- C₁₈H₂₈N₂Si₂ in P-1: ML-r2SCAN+rVV10 hole mass 6 m_e
- Cu₃Mo₂O₉ in P2₁/m: ML-DFT-r2SCAN hole mass 13 m_e